# Learned estimates of DFT results for real and hypothetical materials

* monoclinic BiOS(001) slab (P2<sub>1</sub>/m), from the bulk band edges: ML-HSE06 hybrid DFT ionisation energy 5.33 eV
* Ni2SiTe5 (Pm): ML-r2SCAN+rVV10 formation energy from the elements -0.15 eV/atom
* rhombohedral intermetallic Sc<sub>3</sub>CoCu(01-12) slab (R-3m): an ML model of the study of adsorption in HSE06 (starting from r2SCAN's structures) CO adsorption energy (HSE06) -2.90 eV
* rhombohedral intermetallic CaZr<sub>2</sub>Ir<sub>2</sub> (R-3m): ML-r2SCAN meta-GGA unscreened plasma frequency 3.62 eV
* wurtzite-stannite Cu2HgSiSe4 (010) grown on rhombohedral BaSnF6 (11-20): ML-r2SCAN+rVV10 (remark: this method failed a lab check) work of separation 0.24 J m-2
* cubic intermetallic V<sub>4</sub>Ti<sub>2</sub>Ir (Fd-3m), Ti/V site exchange, charge: 0: ML-r2SCAN meta-GGA E<sub>f</sub> (close antisite pair) 0.28 eV
* ML α-In<sub>2</sub>Se<sub>3</sub> (tetrahedral In down) supported on Sn(100): ML-r2SCAN+rVV10 with HSE06 band edges (remark: this method failed a lab check) Schottky barrier Φ<sub>n</sub> 0.28 eV
* amorphous In<sub>0.63</sub>Mg<sub>0.27</sub>Zn<sub>0.1</sub>O<sub>1.315</sub>: ML-r2SCAN+rVV10 (remark: a learned potential made the glass) Young's modulus 112 GPa
* tetragonal intermetallic DyLi<sub>2</sub>Pd<sub>2</sub> (I4/mmm): ML-DFT (PBEsol) shear modulus of elasticity 22.5 GPa
* tetragonal intermetallic Zr<sub>2</sub>Au(110) slab (I4/mmm): ML-r2SCAN meta-GGA surface energy γ 1.72 J m-2
* monoclinic magnesium titanium indium nitride Mg<sub>7</sub>Ti<sub>6</sub>In<sub>3</sub>N<sub>5</sub> (P2/m): ML-r2SCAN meta-GGA predicted bandgap 0.00 eV
* tetragonal Na<sub>4</sub>OAt<sub>2</sub> (I4/mmm): ML-r2SCAN+rVV10 shear modulus of elasticity 14.6 GPa